Task: estimate the ML-r2SCAN+U result for triclinic PrGaO₃ (P1).
Answer: isochoric specific heat at 298 K 0.388 J/(g K)

Task: estimate the ML-DFT (r2SCAN) result for RbMg4BiSb2 (P4/mmm).
Answer: isochoric specific heat at 298 K 0.297 J/(g K)

Task: estimate the ML-DFT (r2SCAN) result for monoclinic K₂Mo₃O₁₀ (C2/c).
Answer: isochoric specific heat at 298 K 0.540 J/(g K)

Q: What does ML-r2SCAN+U+rVV10 give for MnCl2 (R-3m)?
A: The isochoric specific heat at 298 K is 0.560 J/(g K).

Q: What does ML-DFT (r2SCAN) give for hexagonal Dy₃MnGaS₇ (P6₃)?
A: The isochoric specific heat at 298 K is 0.329 J/(g K).

Task: estimate the ML-DFT (r2SCAN) result for BaSc3Sn4Mo12 (P-1).
Answer: isochoric specific heat at 298 K 0.249 J/(g K)

Task: estimate the ML-DFT (r2SCAN) result for monoclinic AgCuF₄ (P2₁/c).
Answer: isochoric specific heat at 298 K 0.531 J/(g K)

Task: estimate the ML-r2SCAN+rVV10 result for triclinic ZnAl₂TeSe₃ (P1).
Answer: isochoric specific heat at 298 K 0.331 J/(g K)

Q: What does ML-DFT (r2SCAN) give for hexagonal Cs₂Rb₃Nd₅Ge₅ (P-62m)?
A: The isochoric specific heat at 298 K is 0.225 J/(g K).

Task: estimate the ML-r2SCAN+rVV10 result for hexagonal KAl₃Se₄ (P6₃mc).
Answer: isochoric specific heat at 298 K 0.414 J/(g K)

Q: What does ML-DFT (r2SCAN) give for orthorhombic La₄AlPt₉Au₂ (Pmmn)?
A: The isochoric specific heat at 298 K is 0.143 J/(g K).

Task: estimate the ML-DFT (r2SCAN) result for monoclinic SnH₈PbO₈ (C2/m).
Answer: isochoric specific heat at 298 K 0.517 J/(g K)

Q: What does ML-DFT (r2SCAN) give for Y6MoWO6 (R-3)?
A: The isochoric specific heat at 298 K is 0.333 J/(g K).

Task: estimate the ML-DFT (r2SCAN) result for ZnGa (P4/mmm).
Answer: isochoric specific heat at 298 K 0.364 J/(g K)

Task: estimate the ML-DFT (r2SCAN) result for orthorhombic Si₂B₄AsCS₄ (P2₁2₁2₁).
Answer: isochoric specific heat at 298 K 0.630 J/(g K)

Q: What does ML-r2SCAN+U give for orthorhombic NpMn₂InMoF₁₂ (Cmcm)?
A: The isochoric specific heat at 298 K is 0.481 J/(g K).

Q: What does ML-DFT (r2SCAN) give for cubic Mg₂IrH₆ (Fm-3m)?
A: The isochoric specific heat at 298 K is 0.479 J/(g K).

Q: What does ML-DFT (r2SCAN) give for triclinic Ca₂AlSnSi₂O₉F (P1)?
A: The isochoric specific heat at 298 K is 0.620 J/(g K).

Task: estimate the ML-DFT (r2SCAN) result for NbCu3 (Pm-3m).
Answer: isochoric specific heat at 298 K 0.333 J/(g K)

Task: estimate the ML-DFT (r2SCAN) result for orthorhombic YAlSe₃ (Pnma).
Answer: isochoric specific heat at 298 K 0.332 J/(g K)

Task: estimate the ML-DFT (r2SCAN) result for cubic Ca₄Lu₇BiS₁₆ (Fd-3m).
Answer: isochoric specific heat at 298 K 0.308 J/(g K)

Q: What does ML-DFT (r2SCAN) give for hexagonal Y₂TaNi₉B₃ (P6/mmm)?
A: The isochoric specific heat at 298 K is 0.352 J/(g K).

Q: What does ML-DFT (r2SCAN) give for double perovskite Sr₂HoRuO₆?
A: The isochoric specific heat at 298 K is 0.376 J/(g K).

Q: What does ML-r2SCAN+rVV10 give for orthorhombic Ca₅Te₄Se (Cmmm)?
A: The isochoric specific heat at 298 K is 0.305 J/(g K).